InAs/In0.6875Ga0.3125As0.3125P0.6875 interface (substrate: InP(001)) by ML-HSE06 with spin–orbit coupling (remark: this method failed a lab check) → conduction band lineup (In0.6875Ga0.3125As0.3125P0.6875 measured from InAs) 0.40 eV